Estimates from a network trained on simulations for materials that may not exist.

ML-r2SCAN+rVV10 with HSE06 band edges run on Ir(001) on top of YF₃(010) finished: barrier height Φ_Bn = 4.53 eV
ML-r2SCAN+rVV10 run on a-Ta–Si–Sb–Se (17 at.% Ta, 22 at.% Si, 4 at.% Sb and 57 at.% Se) (remark: a learned potential made the glass) finished: material density = 5.10 g/cm3
ML-GW (G₀W₀@HSE06) run on CsYMgTe3 (space group Cmcm) finished: estimated VBM–CBM gap = 3.29 eV
ML-r2SCAN+rVV10 run on TlCu₂BiTe₄ (space group I4̄2m) finished: bulk modulus K = 43.7 GPa
ML-HSE06+SOC run on ZnₓCd₁₋ₓSe (x = 0.25)/CdₓMg₁₋ₓS (x = 0.875) heterojunction, (001) orientation, at the in-plane lattice constant of GaSb (remark: this method failed a lab check) finished: valence band lineup (first layer measured from the second layer) = 0.49 eV
ML-r2SCAN+rVV10 run on Rb₂AcTl₃PbBr₁₂ (space group P2₁/c) finished: effective hole mass = 2.94 m0
ML-r2SCAN run on In₂ScAs₃O₁₂ (213̄0) surface (space group P6₃/m) finished: E_surf = 0.83 J/m²
ML-r2SCAN+rVV10 with HSE06 band edges run on ordered GeTe₀.₇₅Se₀.₂₅ (space group R3m), substitutional Sb impurity at the Ge site (Sb_{Ge}) (remark: further charges may be stable) finished: (+1/0) thermodynamic transition level above the valence band edge = 0.40 eV
ML-r2SCAN run on amorphous Fe56B27Ti7Cr10 (remark: a learned potential made the glass; the modulus is about 15% above a fully relaxed glass's) finished: tensile modulus = 183 GPa
ML-r2SCAN run on CuCrO4 (space group Pnma), (100) surface, from the bulk band edges finished: ionization potential (IP) = 7.78 eV
ML-r2SCAN run on Sm on GaAs(110) finished: interfacial energy γ = -3.31 J/m²
ML-r2SCAN run on Ba2Li2SSeF2 (space group P4mm) (remark: without LO-TO splitting) finished: ω_max(Γ) = 374 cm⁻¹
ML-r2SCAN+rVV10 run on OsP₂(010) [Pnnm] on Mg₃BN₃(101̄0) [P6₃/mmc] (remark: this method failed a lab check) finished: work of separation = 1.21 J/m²
ML-r2SCAN run on CaMnBeP₂ (111̄) surface (space group P2₁/c) finished: E_surf = 0.68 J/m²
ML-r2SCAN run on Ti (space group P6₃/mmc), Si in dilute solid solution finished: solution enthalpy referenced to the pure solute element = -1.37 eV
ML-PBEsol run on ZrMnFeGe₃ (space group P4̄m2) finished: bulk modulus K = 153 GPa
ML-HSEsol run on chalcopyrite CdSiP₂ (remark: without LO-TO splitting) finished: ω_max(Γ) = 496 cm⁻¹
ML-r2SCAN+rVV10 run on Dy₂MgBiSb (space group Cmc2₁) finished: ΔH_f = -0.89 eV/atom
ML-HSE06 run on NaOH·H₂O (space group C2/m) finished: ε_inf = 2.12
ML-r2SCAN run on Mg₂GaPN₄ (space group I4̄) finished: average electron effective mass = 0.36 m0
ML-HSE06+SOC run on GaAs/In₀.₁₂₅Ga₀.₈₇₅As₀.₉₃₇₅P₀.₀₆₂₅ heterojunction, (001) orientation, at the in-plane lattice constant of GaAs (remark: this method failed a lab check) finished: valence band lineup (first layer measured from the second layer) = -0.03 eV
an ML model of a dielectric-dependent hybrid+SOC run on LaInO3/KTa0.5Sb0.5O3 on K0.5Na0.5TaO3(001) (remark: this method failed a lab check) finished: conduction band lineup (second layer measured from the first layer) = -0.48 eV
ML-r2SCAN+rVV10 run on BL TaOsSe₄ (remark: this method failed a lab check) finished: work of separation = 0.356 J/m²
ML-HSE06 run on SrIn₂O₄ (space group Pnma), Sr on the In site (Sr_{In}) (remark: further charges may be stable) finished: (+1/0) thermodynamic transition level above the valence band edge = 0.41 eV